- triclinic Ac₃O₄Cl (space group P1̄, triclinic): ML-DFT (r2SCAN) electron band mass 0.47 mₑ
- InSb (space group F-43m), (110) surface: ML-DFT (r2SCAN) ΔE_HCOO* (r2SCAN) -0.92 eV
- Rb2CoFeS4 (space group Fddd): ML-hybrid DFT (HSE06) estimated bandgap energy 1.42 eV
- Rh (111)/Mo₂C (101): ML-r2SCAN+rVV10 (remark: this method failed a lab check) work of separation W_sep 4.47 J/m^2
- monoclinic Ba₂HfAg₂GeF₁₄ (space group C2/c, monoclinic): ML-hybrid DFT (HSE06) ion-clamped dielectric constant 2.37
- (011̄2)-oriented rhombohedral AgRhSe₂ surface (space group R3̄m, rhombohedral), from the bulk band edges: ML-DFT (r2SCAN) IP 5.40 eV
- orthorhombic K₃AuGe₄ (space group Pmmn, orthorhombic), C incorporated on the Ge sublattice (CGe), Δμ at the growth limit of lowest defect ΔHf: ML-r2SCAN+rVV10 with HSE06 band edges (remark: further charges may be stable) defect formation energy E^f for a mid-gap Fermi level 2.46 eV
- BaAgP (101̄0) on Zn₂SnO₄ (011) [spinel (111)], lattice match 2: ML-r2SCAN+rVV10 (remark: this method failed a lab check) work of separation W_sep 1.37 J/m^2